Estimates for ideal, clean interfaces

| Compound | Functional | Remark | Work of separation [J/m²] |
|---|---|---|---|
| ScAl3(111)/TiSi2(010) [Cmcm] stack | surrogate r2SCAN+rVV10 | - | 2.8 |
| ZrS(001)/tetragonal HfO2(101) stack | surrogate r2SCAN+rVV10 | this method failed a lab check: work of separation | 0.9 |
| P-6m2 ZrTe(10-11) on I4/mmm HfH2(112) | surrogate r2SCAN+rVV10 | - | 2.4 |
| film of K(110) on wurtzite-structured GaN(11−20) | surrogate r2SCAN+rVV10 | this method failed its lab check | 0.8 |
| Pt(100)/Zr3Te(100) stack | surrogate r2SCAN+rVV10 | - | 4.8 |
| MoP(10-11)/MgAl2C2(10-11) stack | surrogate r2SCAN+rVV10 | this method failed a lab check: work of separation | 1.7 |
| Pd4S(110)/HgCdTe2(100) [zincblende (110)] stack | surrogate r2SCAN+rVV10 | this method failed a lab check: work of separation | 1.8 |
| Fm-3m Rh(111) on F-43m AlP(100) | surrogate r2SCAN+rVV10 | this method failed a lab check: work of separation | 3.4 |